Surrogate-model predictions

Q: What does ML-r2SCAN+rVV10 give for Pm-3m TiIr3(111) on P-3m1 La2O2S(0001) (remark: this method failed a lab check: work of separation)?
A: The work of separation is 1.5 J/m².

Task: estimate the ML-r2SCAN+rVV10 result for an iron rhodium (110) [Pm-3m]/Lu2WO6 (101) [P2/c] junction (remark: this method failed a lab check: work of separation).
Answer: work of separation 1.69 J/m²

Q: What does ML-r2SCAN+rVV10 give for a Hf5Ge3 (10-10) [P63/mcm]/calcium metaniobate (100) [Pbcn] junction (remark: this method failed a lab check: work of separation)?
A: The work of separation is 0.79 J/m².

Q: What does ML-r2SCAN+rVV10 give for an aluminum (111) [Fm-3m]/beryllium sulfide (110) [F-43m] junction (remark: this method failed a lab check: work of separation)?
A: The work of separation is 0.35 J/m².

Q: What does ML-r2SCAN+rVV10 give for a Ca4As2O (001) [I4/mmm]/yttrium oxyfluoride (0001) [R-3m] junction?
A: The work of separation is 0.47 J/m².

Q: What does ML-r2SCAN+rVV10 give for a platinum monogermanide (001) [Pnma]/niobium nitride (10-12) [P-6m2] junction?
A: The work of separation is 3.71 J/m².

Q: What does ML-r2SCAN+rVV10 give for a dimolybdenum boride (211) [I4/mcm]/cesium oxide (0001) [R-3m] junction (remark: this method failed a lab check: work of separation)?
A: The work of separation is 0.63 J/m².

Q: What does ML-r2SCAN+rVV10 give for a copper diselenide (010) [Pnnm]/tin diselenide (0001) [P-3m1] junction (remark: this method failed a lab check: work of separation)?
A: The work of separation is 0.25 J/m².

Task: estimate the ML-r2SCAN+rVV10 result for an YMg (111) [Pm-3m]/LaMg (111) [Pm-3m] junction.
Answer: work of separation 2.35 J/m²

Q: What does ML-r2SCAN+rVV10 give for Fm-3m Ag(110) on C2/m CoGe(110)?
A: The work of separation is 2.15 J/m².

Task: estimate the ML-r2SCAN+rVV10 result for Cmcm TaB(010) on P4/nmm Ba2OTe(001) (remark: this method failed a lab check: work of separation).
Answer: work of separation 1.25 J/m²

Q: What does ML-r2SCAN+rVV10 give for an iridium (110) [Fm-3m]/silicon (100) [Fd-3m] junction (remark: this method failed a lab check: work of separation)?
A: The work of separation is 4.98 J/m².

Task: estimate the ML-r2SCAN+rVV10 result for Pm-3m VIr3(100) on Fm-3m TaN(100).
Answer: work of separation 4.39 J/m²

Task: estimate the ML-r2SCAN+rVV10 result for a Zr5Al3C (10-10) [P63/mcm]/PtSn (10-10) [P63/mmc] junction.
Answer: work of separation 2.69 J/m²

Task: estimate the ML-r2SCAN+rVV10 result for a cobalt distannide (100) [I4/mcm]/TaIr3 (111) [Pm-3m] junction.
Answer: work of separation 2.7 J/m²

Task: estimate the ML-r2SCAN+rVV10 result for Cmcm NiB(111) on I4/mmm Sr3Ti2O7(001) (remark: this method failed a lab check: work of separation).
Answer: work of separation 0.82 J/m²

Q: What does ML-r2SCAN+rVV10 give for a rhodium (111) [Fm-3m]/lithium (110) [Im-3m] junction?
A: The work of separation is 2.69 J/m².

Q: What does ML-r2SCAN+rVV10 give for a titanium diantimonide (101) [I4/mcm]/calcium oxide (100) [Fm-3m] junction (remark: this method failed a lab check: work of separation)?
A: The work of separation is 0.84 J/m².

Task: estimate the ML-r2SCAN+rVV10 result for a Sc5Ge3 (10-10) [P63/mcm]/aluminum arsenide (110) [F-43m] junction (remark: this method failed a lab check: work of separation).
Answer: work of separation 2.06 J/m²

Q: What does ML-r2SCAN+rVV10 give for a ZrPtGe (100) [Pnma]/LaMg (100) [Pm-3m] junction?
A: The work of separation is 3.21 J/m².

Q: What does ML-r2SCAN+rVV10 give for a ScPd3 (111) [Pm-3m]/niobium tetratelluride (111) [P4/mcc] junction?
A: The work of separation is 1.93 J/m².

Q: What does ML-r2SCAN+rVV10 give for a chromium antimonide (10-10) [P63/mmc]/niobium nitride (10-11) [P-6m2] junction?
A: The work of separation is 2.4 J/m².

Q: What does ML-r2SCAN+rVV10 give for a ZrW2 (110) [Fd-3m]/SrPd2 (100) [Fd-3m] junction?
A: The work of separation is 3.7 J/m².

Q: What does ML-r2SCAN+rVV10 give for a HoHg (111) [Pm-3m]/cesium (110) [Im-3m] junction?
A: The work of separation is 0.8 J/m².

Task: estimate the ML-r2SCAN+rVV10 result for Fm-3m LaTe(100) on Fm-3m KH(100) (remark: this method failed a lab check: work of separation).
Answer: work of separation 0.45 J/m²

Q: What does ML-r2SCAN+rVV10 give for R-3m Bi(01-12) on C2/m MgV2O6(001) (remark: this method failed a lab check: work of separation)?
A: The work of separation is 0.28 J/m².

Task: estimate the ML-r2SCAN+rVV10 result for a molybdenum monocarbide (11-20) [P-6m2]/zinc germanium nitride (010) [Pna21] junction (remark: this method failed a lab check: work of separation).
Answer: work of separation 3.04 J/m²

Q: What does ML-r2SCAN+rVV10 give for a cobalt aluminide (100) [Pm-3m]/ruthenium ditelluride (100) [Pa-3] junction (remark: this method failed a lab check: work of separation)?
A: The work of separation is 2.99 J/m².

Q: What does ML-r2SCAN+rVV10 give for an ytterbium (100) [Fm-3m]/ditantalum nitride (0001) [P-31m] junction?
A: The work of separation is 2.64 J/m².

Q: What does ML-r2SCAN+rVV10 give for a terbium monotelluride (100) [Fm-3m]/lead chloride (001) [Pnma] junction (remark: this method failed a lab check: work of separation)?
A: The work of separation is 0.67 J/m².

Q: What does ML-r2SCAN+rVV10 give for Fm-3m BaF2(110) on R-3m CaCN2(01-12)?
A: The work of separation is 0.57 J/m².

Task: estimate the ML-r2SCAN+rVV10 result for zirconium (0001)/dinickel silicide (100) (remark: this method has passed no lab check, and failed one on pairs that react).
Answer: work of separation 4.21 J/m²